Rough figures, taken from calculations and perturbed at random

With approximate DFT-r2SCAN, we obtain for interstitial H (H_i) diffusion in wurtzite BeO (q=+1) an E_m in the (0 0 1) plane of 0.79 eV. With approximate DFT-r2SCAN, we obtain for interstitial Cl (Cl_i) diffusion in diamond-cubic C (q=+1) a ΔE_m for 3D migration of 0.93 eV. With approximate DFT-r2SCAN, we obtain for diffusion of the Nb_Ni-Vac_Ni complex in fluorite-type NiSi2 (remark: The r2SCAN search in 96 sites also met a path whose top is at only about 2.6 eV) a ΔE_m for 3D migration of 3.41 eV. With approximate DFT-HSE06, we obtain for interstitial As (As_i) diffusion in bixbyite Y2O3 (q=-1) a ΔE_m for 3D migration of 0.74 eV. Calculations on interstitial Co (Co_i) diffusion in rhombohedral LiTaO3 (q=+1, unpaired electrons: 2) with approximate DFT-HSE06 yield an E_m in the (0 0 1) plane of 1.64 eV. With approximate DFT-r2SCAN, we obtain for interstitial Ga (Ga_i) diffusion in tetragonal SrTiO3 (q=+3) a ΔE_m for 3D migration of 0.18 eV. Calculations on diffusion of the Si_Ga-Vac_Ga complex in GaAs (q=-2) with approximate DFT-r2SCAN yield a ΔE_m for 3D migration of 2.09 eV. With approximate DFT-HSE06, we obtain for diffusion of the Se_Si-Vac_Si complex in Si (q=0, unpaired electrons: 2) (remark: If the spin changes on the way, to 0 unpaired electrons, the barrier in r2SCAN could be as low as 2.00 eV; If the spin changes on the way, to 0 unpaired electrons, the barrier in HSE06 could be as low as 2.01 eV) a ΔE_m for 3D migration of 2.16 eV. Calculations on As migration by the interstitial mechanism in MgO [Fm-3m] (rock-salt, charge +3) with approximate DFT-r2SCAN yield a ΔE_m for 3D migration of 1.85 eV. With approximate DFT-r2SCAN, we obtain for diffusion of the Si_B-Vac_B complex in zinc blende BN (q=-2) a ΔE_m for 3D migration of 3.77 eV. With approximate DFT-r2SCAN, we obtain for interstitial C (C_i) diffusion in WC-type TaN a ΔE_m for 3D migration of 2.19 eV. With approximate DFT-r2SCAN, we obtain for diffusion of the C_O-Vac_O complex in polar orthorhombic HfO2 (q=-2) a migration energy barrier along the [0 0 1] direction of 3.06 eV.